Estimates, from a fitted model

Columns: ML-estimated C_12 [GPa]; ML-estimated energy of formation [eV/atom]; ML-estimated hardness [GPa]
K₃TeF₉: 15.1 -2.65 0.81
SrNb₂Pb₃O₉ (Pm3̄m): 58 -2.32 4.61
KTmTe₂ (R3̄m): 16.5 -1.55 1.23
TbCoO₅: 60 -1.95 6.2
scandium sesquiselenide: 27.4 -1.91 3.46